Note: every value here is a machine-learned estimate of the named method's result; none was calculated or measured. Some random noise has been added.

We report the estimated r2SCAN best-site segregation energy for one Al atom in place of a host Ge atom at the PdSi (MnP type)/Ge(111) interface (remark: an idealized interface) as -0.9 eV.
For the segregation energy (negative when the best interface site is more stable than a site inside the semiconductor) for the Ga-on-Si substitution at the interface between NbAu2 and Si(111) (remark: an idealized interface), the estimated r2SCAN value is -0.6 eV.
Our estimated r2SCAN estimate of the best-site segregation energy (interface minus semiconductor interior) for substitutional Sb located at the Si(110)/Ni3Ge boundary (remark: an idealized interface) is -1.0 eV.
Q: What is the estimated r2SCAN segregation energy (negative when the best interface site is more stable than a site inside the semiconductor) for Sn at a site normally held by Si located at the Si(110)/Ca boundary (remark: an idealized interface)? A: about -0.15 eV.
Our estimated r2SCAN estimate of the dopant segregation energy (best interface site relative to the semiconductor interior, negative if the interface is preferred) for an interface between VNi3 and Si(110) containing substitutional Sb (remark: an idealized interface) is -0.9 eV.
Within estimated r2SCAN, the interface segregation energy (referenced to the dopant inside the semiconductor, negative if the best interface site attracts it) for one Cl atom in an interstitial position at the interface between NiSi2 and SiGe(110) (remark: an idealized interface) comes to -0.9 eV.
The estimated r2SCAN segregation energy (dopant energy at the best interface site minus that inside the semiconductor) for one Na atom in an interstitial position at the interface of Ge(110) with an overlayer of ZrSi (FeB type) (remark: an idealized interface) is -1.3 eV.
The table lists the estimated r2SCAN dopant segregation energy (best interface site relative to the semiconductor interior, negative if the interface is preferred) for the Zn_i defect where TiB2 meets Si(111) (remark: an idealized interface) as -1.5 eV.
The estimated r2SCAN data give the minimum segregation energy (interface minus semiconductor interior, at the most favourable site) for Se at a site normally held by Ge where PtSi meets Ge(110) (remark: an idealized interface) as -1.7 eV.
Our estimated r2SCAN estimate of the interfacial segregation energy for an interstitial Pd atom at the Si(001) face beneath a layer of amorphous La0.8Si0.2O1.6 (remark: an idealized interface; a learned potential made the glass) is 0.0 eV.
The estimated r2SCAN result for the interface segregation energy (referenced to the dopant inside the semiconductor, negative if the best interface site attracts it) of the vanadium interstitial placed at the Cd-on-Si(001) interface (remark: an idealized interface) is about -1.09 eV.
Applied to N occupying one Si site at the plane of contact between Mo3Ge and Si(111) (remark: an idealized interface), estimated r2SCAN gives the dopant segregation energy as about -1.7 eV.
What does estimated r2SCAN give for the solute segregation energy (energy with the dopant at its preferred interface site less that with it in the semiconductor) of the H interstitial placed at the Lu-on-Si(110) interface (remark: an idealized interface)? about -1.3 eV.
The table lists the estimated r2SCAN segregation energy (best interface site versus semiconductor bulk, negative values favour pile-up) for Sn substituting for Si in the interfacial region of AuGa/SiGe(001) (remark: an idealized interface) as about -0.4 eV.
